amorphous N71Cu14Si15 at 2.051 g/cm³ by ML-r²SCAN+rVV10 (remark: a learned potential made the glass) → ΔEf 0.0 eV/atom
B₂C₅Li₆Zr₃ [I4̄m2] by ML-DFT (r2SCAN) → Drude plasma energy ħΩ_p 2.9 eV
CuSn₂SrTe₄ [P2/m] by ML-hybrid DFT (HSE06) → estimated E_gap 0.0 eV
Au₂MnNb₃Ti₃ [P6̄2m] by ML-DFT (r2SCAN) → shear modulus 59 GPa
SbTiZr₂ [Cmcm] by ML-DFT (r2SCAN) → formation enthalpy -0.5 eV/atom
amorphous titanium barium lanthanum oxide (Ti₀.₇₃Ba₀.₁₈La₀.₀₉O₁.₇₇₅) by ML-DFT (r2SCAN) (remark: a learned potential made the glass) → zero-frequency dielectric constant 24
Ga₂H₄P₄Pd₃Ti₈ [Pm] by ML-DFT (r2SCAN) → Drude plasma energy ħΩ_p 1.9 eV
Ba4Au3S [Pm], (10-1) surface by ML-DFT (r2SCAN) → E_surf 0.4 J/m²